# Approximate values from a learned model for real and hypothetical materials (not simulated directly)

Al2Mg4RuAg [No. 38]
functional: ML-r²SCAN
mean atomic volume: 18 Å3/atom

La2Te3O12 [P-4b2]
functional: ML-r²SCAN+rVV10
mean atomic volume: 16 Å3/atom